# Learned estimates of DFT results (not first-principles results)

When the (113) surface plane of scandium palladium antimonide ScPd9Sb2 in #123 is calculated with ML-RPBE, the RPBE ΔE_ads(*O) is 0.3 eV. When Tb2BGa3(10-11) in #166 is calculated with ML-RPBE, the RPBE ΔE_ads(*N) is -1.0 eV. When Y2MnBBi(010) in #13 is calculated with ML-BEEF-vdW, on RPBE's structures, the energy of adsorption Ead of nitrogen at the BEEF-vdW level is -1.6 eV. When the (101) surface plane of Hf2Nb9Tc intermetallic in #123 is calculated with ML-RPBE, the RPBE ΔE_ads(*H) is -0.8 eV. When the (001) surface plane of LuNiAl2 intermetallic in #63 is calculated with ML-RPBE, the energy of adsorption of CO (GGA-RPBE) is -1.7 eV. We ran ML-r2SCAN on the (001) surface of CeCu6Rh2 in P4/mmm and found that its ΔE_ads(H2O) at the r²SCAN level is -0.8 eV. When the (131) surface plane of zirconium nickel carbide Zr3NiC in #63 is calculated with an ML model of the study of adsorption in HSE06 (starting from r2SCAN's structures), the OH adsorption energy (HSE06) is -2.5 eV. When the (100) surface of LiRh2As4 in Pnma is calculated with ML-RPBE, the RPBE ΔE_ads(*O) is 0.5 eV. We ran an ML model of the study of adsorption in HSE06 (starting from r2SCAN's structures) on the (010) surface plane of TmNiGa2 intermetallic in #63 and found that its NH3 adsorption energy (HSE06) is -0.9 eV. We ran ML-r2SCAN on the (001) surface of VIr2 in Immm and found that its energy of hydrogen adsorption with the regularized-restored SCAN (r²SCAN) functional is -0.7 eV. When the (001) surface of CdSnP2 in I-42d is calculated with an ML model of the study of adsorption in HSE06+D4 (starting from r2SCAN+rVV10's structures), the HSE06-D4 Ead of O is 0.2 eV. We ran ML-r2SCAN on the (10-17) surface plane of palladium aluminum silicide Pd4Al3Si in #146 and found that its energy of hydrogen adsorption with the regularized-restored SCAN (r²SCAN) functional is -0.3 eV. We ran ML-r2SCAN on the (0001) surface plane of WMg intermetallic in #164 and found that its energy of nitrogen adsorption with the regularized-restored SCAN (r²SCAN) functional is -0.7 eV. When the (101) surface plane of V11Cr4 intermetallic in #136 is calculated with ML-r2SCAN, the energy of fluorine adsorption with the regularized-restored SCAN (r²SCAN) functional is -2.4 eV. When the (110) surface plane of cobalt silicide CoSi2 in #225 is calculated with ML-RPBE, the RPBE ΔE_ads(*N) is 0.0 eV. We ran an ML model of the study of adsorption in HSE06+D4 (starting from r2SCAN+rVV10's structures) on the (010) surface of LiMgGaSe3 in Cm and found that its HSE06-D4 Ead of S is 0.2 eV.